Machine-learning estimates, not calculations

ML-estimated r²SCAN+rVV10 gives P6222 NbGe2(0001) on Pm-3m CuAu3(111) a work of separation of 2.53 J/m². ML-estimated r²SCAN+rVV10 gives titanium diantimonide (112) on a mercuric fluoride (110) substrate (remark: this method failed a lab check: work of separation) a work of separation of 2.49 J/m².